We used a machine-learned model to estimate what the named method would give for every value below; these are not calculations or measurements. Some random noise has been added.

The table lists the ML-predicted r2SCAN+rVV10 work of separation after relaxation for a layer of Bi(0001) on a substrate of Ti-ended aluminium diboride-type TiB2(0001) with O impurities at 8.7e14 cm⁻² sandwiched between them (remark: this method has passed no lab check, and failed one on pairs that react) as 0.45 J/m².
If ML-predicted r2SCAN is used for Au(111) on RhSi(001) (FeSi structure) with a sheet density of 9.2e14 F atoms per cm² between them (remark: not checked against measurements), the resulting relaxed work of separation (impurity left on the energetically preferred surface) is 0.1 J/m2.
The ML-predicted r2SCAN functional places the film-substrate work of separation (including relaxation, with the impurity remaining on the surface where it is more stable) for TiN(001)/β-YF3-type YF3(010) with 12.7 atoms/nm² of O between film and substrate (remark: not checked against measurements) at 0.07 J/m².
The relaxed film-substrate work of separation that ML-predicted r2SCAN+rVV10 assigns to Al-ended Ti2AlN(0001) (211 MAX structure) coated with TiAl(101), with 1.2e15 Zr atoms per square centimetre at the boundary (remark: this method has passed no lab check, and failed one on pairs that react) is 3.5 J/m2.
For a layer of Mo(110) on a substrate of rhombohedral perovskite-type LaAlO3(10-14) with Cl impurities at 2.5e14 cm⁻² sandwiched between them (remark: this method failed a lab check: a work of adhesion's change between two substrates), the ML-predicted r2SCAN+rVV10 relaxed separation work is about 1.04 J/m².
When the Ir(001)/Fe2P-type Pd2Si(10-11) interface with O at a dose of 1.3e15 cm^-2 (remark: this method has passed no lab check, and failed one on pairs that react) is treated with ML-predicted r2SCAN+rVV10, the relaxed work of separation (impurity left on the energetically preferred surface) is about 2.3 J/m2.
According to ML-predicted r2SCAN+rVV10, the relaxed work of adhesion for TiO2-ended cubic perovskite-type BaTiO3(001) covered first with Mn at 6.3 atoms per nm² and then with Ir(001) (remark: this method failed a lab check: a work of adhesion's change between two substrates) equals about 3.0 J/m2.
Estimated relaxed work of separation (cost per unit area of detaching the film, with the impurity on the more favourable face) for Cr(110) deposited over S at 9.2 atoms per nm² on lithium niobate-type LiTaO3(10-10) (remark: not checked against measurements) (ML-predicted r2SCAN): 0.09 J/m2.
Based on ML-predicted r2SCAN+rVV10, the work of adhesion (energy per area to part the interface into relaxed surfaces, leaving the impurity where the energy is lower) for Tl(0001) deposited over O at a dose of 1.3e15 cm^-2 on CrB-type NbB(111) (remark: this method has passed no lab check, and failed one on pairs that react) is estimated at 0.35 J/m2.
Here the relaxed film-substrate work of separation for Mo(110) on HfO2(101) (tetragonal zirconia structure) with O at a dose of 7.4e14 cm^-2 between them (remark: this method failed a lab check: a work of adhesion's change between two substrates) is given by ML-predicted r2SCAN+rVV10 as 1.6 J/m².
The work of separation (relaxed separated slabs minus the joined interface, per unit area, with the impurity on its preferred side) obtained with ML-predicted r2SCAN+rVV10 for the Ag(001)-on-molybdenum disilicide-type WSi2(001) interface carrying Cl at a dose of 6.5e14 cm^-2 (remark: this method has passed no lab check, and failed one on pairs that react) is 0.8 J/m2.
This section concerns ScB2(10-11) (aluminium diboride structure) covered first with 11.1 atoms of B per square nanometre and then with Ca(111) (remark: this method has passed no lab check, and failed one on pairs that react), whose relaxed work of adhesion in ML-predicted r2SCAN+rVV10 is 2.2 J/m2.
